Predictions of a model fitted to DFT for possibly hypothetical materials.

Ti3Tl2Te2 (I213, cubic) / ML-DFT-r2SCAN / resistivity ρ at 300 K 136 μΩ·cm